Machine-learning estimates, not calculations

We ran surrogate hybrid DFT (HSE06) on the Sn_Zr-Ge_Zr associate in zircon (ZrSiO₄) and found that its pairing energy (neutral pair from neutral constituents, positive = bound) is 0.03 eV. We ran ML-hybrid DFT (HSE06) on the N_C-Co_Si associate in 4H-silicon carbide [No. 186] and found that its pairing energy (Fermi energy at the conduction band edge, positive = bound) is 1.67 eV. When the Si_Ge-Al_Ge associate in quartz-type germanium dioxide is calculated with ML-estimated hybrid DFT (HSE06), the pairing energy (Fermi level at the host's own trapped hole's level, positive = bound) is 0.24 eV. We ran ML-predicted hybrid DFT (HSE06) on the Zn_Al-Nb_Al associate in aluminum nitride and found that its pairing energy ((Nb_Al–Zn_Al) (q = +1) from Nb_Al (q = +2) + Zn_Al (q = -1), positive = bound) is 1.19 eV. When Be on Si's site next to P on Si's site in α-quartz SiO2 [P3221] is calculated with ML-predicted hybrid DFT (HSE06), the pairing energy (neutral pair from neutral constituents, positive = bound) is 5.9 eV. When the Nᵢ-Au_Si associate in silicon is calculated with ML-hybrid DFT (HSE06), the pairing energy (Fermi energy at the valence band edge, positive = bound) is 0.91 eV. We ran estimated hybrid DFT (HSE06) on the Ta_Ti-Be_Ti associate in anatase (titanium dioxide) and found that its pairing energy (Fermi energy at mid-gap, positive = bound) is 0.31 eV. When the Kᵢ-V_Al associate in theta-alumina is calculated with ML-estimated hybrid DFT (HSE06), the pairing energy ((V_Al–Kᵢ) (q = +1) from V_Al (q = 0) + Kᵢ (q = +1), positive = bound) is 1.39 eV. When the Cᵢ-V_O associate in magnesium oxide is calculated with ML-hybrid DFT (HSE06), the pairing energy ((V_O–Cᵢ) (q = +4) from V_O (q = +2) + Cᵢ (q = +2), positive = bound) is -0.07 eV. We ran ML-predicted hybrid DFT (HSE06) on the Sr_Zr-C_Hf associate in ordered Hf₀.₅Zr₀.₅O₂ [No. 7] (ordered alloy) and found that its pairing energy ((C_Hf–Sr_Zr) (q = -6) from C_Hf (q = -4) + Sr_Zr (q = -2), positive = bound) is -0.36 eV. We ran estimated hybrid DFT (HSE06) on a defect pair of a vanadium interstitial and a sulfur dopant on an oxygen site in c-indium oxide and found that its pairing energy ((S_O–vanadiumᵢ) (q = +1) from S_O (q = 0) + vanadiumᵢ (q = +1), positive = bound) is 0.22 eV. When Se on C's site next to interstitial Cu in C [Fd-3m] is calculated with surrogate hybrid DFT (HSE06), the pairing energy ((Se_C–Cuᵢ) (q = -1) from Se_C (q = 0) + Cuᵢ (q = -1), positive = bound) is 1.74 eV. We ran surrogate hybrid DFT (HSE06) on the Fᵢ-In_Ga associate in beta-gallium oxide [No. 12] and found that its pairing energy ((In_Ga–Fᵢ) (q = +1) from In_Ga (q = 0) + Fᵢ (q = +1), positive = bound) is 0.04 eV. We ran ML-predicted hybrid DFT (HSE06) on the W_B-W_B associate in zinc-blende boron nitride and found that its pairing energy ((W_B–W_B) (q = -2) from W_B (q = -1) + W_B (q = -1), positive = bound) is 1.81 eV. We ran ML-estimated hybrid DFT (HSE06) on Fe on Hf's site next to Sr on Hf's site in monoclinic HfO2 [P21/c] and found that its pairing energy ((Fe_Hf–Sr_Hf) (q = +1) from Fe_Hf (q = +1) + Sr_Hf (q = 0), positive = bound) is 0.71 eV. When a defect pair of a vanadium interstitial and a gallium dopant on a zinc site in zinc oxide is calculated with surrogate hybrid DFT (HSE06), the pairing energy ((Ga_Zn–vanadiumᵢ) (q = +4) from Ga_Zn (q = +1) + vanadiumᵢ (q = +3), positive = bound) is -1.49 eV. When Hf on Ga's site next to N on As's site in zinc-blende GaAs [F-43m] is calculated with ML-hybrid DFT (HSE06), the pairing energy (neutral pair from neutral constituents, positive = bound) is 0.42 eV. We ran ML-estimated hybrid DFT (HSE06) on the Liᵢ-Feᵢ associate in monoclinic zirconia [No. 14] and found that its pairing energy ((Feᵢ–Liᵢ) (q = -1) from Feᵢ (q = -1) + Liᵢ (q = 0), positive = bound) is 0.59 eV. When the Ti_Sn-Ge_Sn associate in tetragonal tin monoxide is calculated with ML-estimated hybrid DFT (HSE06), the pairing energy (Fermi energy at mid-gap, positive = bound) is -0.05 eV. When the Mn_La-Ge_La associate in hexagonal lanthanum oxide [No. 164] is calculated with ML-hybrid DFT (HSE06), the pairing energy (Fermi energy at mid-gap, positive = bound) is 0.38 eV. When O on S's site next to interstitial Mn in 2H-MoS2 [P63/mmc] is calculated with ML-predicted hybrid DFT (HSE06), the pairing energy ((O_S–Mnᵢ) (q = +2) from O_S (q = 0) + Mnᵢ (q = +2), positive = bound) is 0.1 eV. When the F_O-Cl_N associate in sinoite (disilicon dinitride oxide) is calculated with estimated hybrid DFT (HSE06), the pairing energy ((Cl_N–F_O) (q = -3) from Cl_N (q = -2) + F_O (q = -1), positive = bound) is -0.34 eV. We ran ML-estimated hybrid DFT (HSE06) on the Cᵢ-Sn_Si associate in zinc-blende Si₀.₅Ge₀.₅ [No. 216] (ordered alloy) and found that its pairing energy (Fermi energy at mid-gap, positive = bound) is 0.27 eV. When the Crᵢ-C_Te associate in cadmium telluride is calculated with ML-hybrid DFT (HSE06), the pairing energy (neutral pair from neutral constituents, positive = bound) is 2.2 eV.